Approximate values: calculated results with some random noise added.

Our approximate DFT-r2SCAN estimate of the metastable E(0/-1) - E_VBM for F on O's site next to Si on Sc's site in cubic Sc2O3 (Ia-3) is 4.7 eV.
With exchange and correlation described by approximate DFT-r2SCAN, the site energy when replacing indium in the interior of In0.5Al0.5P, with the main interface site taken as zero for an interfacial Fe impurity occupying the Al, Ga or In site in the In0.5Al0.5P-on-In0.5Ga0.5P(001) heterostructure (incorporated dose: 1.55x10^14 at/cm2) is 0.1 eV.
Here the VBO (MoSeS relative to PtTeS) for the PtTeS/molybdenum sulfide selenide vdW heterojunction (remark: this method failed a lab check: barrier for holes) is given by approximate r²SCAN+rVV10 with HSE06 band edges as about 0.0 eV.
According to approximate DFT-HSE06, the E_CBM - E(+2/0) for a C_N-Si_N pair in β-Si3N4 (P6_3/m) (remark: the host may rearrange around C_N–Si_N(+2)) equals 4.83 eV.
Question: For a F_O-Zr_Y pair in C-type Y2O3, what is the E(+1/0) - E_VBM in approximate DFT-HSE06? Answer: about 5.2 eV.
Approximate r²SCAN (VASP, unrelaxed, k points: 4) segregation energy relative to the bulk for the P-for-Si substitution at plane 4, site 1 (4-fold coordinated by Si) in a-Ti0.33Si0.67-on-Si contact sample 1: -0.44 eV.
For a system consisting of the junction between indium phosphide and In0.625Al0.375As0.875P0.125, (110) orientation, at the in-plane lattice constant of InP, the approximate HSE06 + SOC CBO (In0.625Al0.375As0.875P0.125 relative to InP) is about -0.05 eV.
The E(+1/-2) - E_VBM that approximate DFT-r2SCAN assigns to a C_N-Li_Ga pair in wurtzite GaN (remark: C_N–Li_Ga can rearrange into a lower defect) is about 0.6 eV.
The predicted n-SBH change for the As-for-Si substitution at plane 3, site 3 (4-fold coordinated by Si) in a-Co0.50Si0.50-on-Si contact sample 2, using approximate HSE06 + SOC, is -0.8 eV.
Based on approximate DFT-HSE06, the energy of the highest saddle point for an impurity jump for diffusion of the Cl_S-V_S complex in bulk 2H-MoS2 (q = +1) (remark: In r2SCAN, at the highest saddle, a mostly empty level lies below the host's valence edge, so the defect may not quite hold this charge there) is estimated at about 3.53 eV.
For a Ge_Al-N_O pair in α-Al2O3 (R-3c), the E(d = 3.86 Å) − E(nearest pair) for q = 0 (lowest found) at the approximate DFT-r2SCAN level of theory is 1.24 eV.
Evaluating the relative energy when substituting for Sb in the first GaSb atomic layer (main interface site = 0) for the S-on-Sb substitutional defect at the interface of InAs on (001)-oriented GaSb (incorporated dose: 1.33x10^14 at/cm2) with approximate DFT-HSE06 gives about 0.0 eV.
At the approximate DFT-HSE06 level, the pair binding energy (neutral defects, positive = bound) for Al on C's site next to Ge on C's site in C (Fd-3m) is about -1.06 eV.
Method: approximate HSE06 (Ansatz, unrelaxed); property: segregation energy relative to the bulk; structure: P replacing Si in atomic layer 5 of the interface between amorphous Ti0.50(Si,Ge)0.50 and Si0.5Ge0.5 (site 3, coordinated to 1 Ge and 3 Si, wide sample 3); value: -0.60 eV.
When a C_N-Zn_Al pair in w-AlN is treated with approximate DFT-r2SCAN, the E(d = 3.08 Å) − E(nearest pair) for q = -2 (lowest found) is about -0.08 eV.
Method: approximate PBE0; property: pair binding energy ((Ga_Al-N_i) (q = +3) formed from Ga_Al (q = 0) + N_i (q = +3), positive = bound); structure: a Ga_Al-N_i pair in w-AlN; value: -0.13 eV.
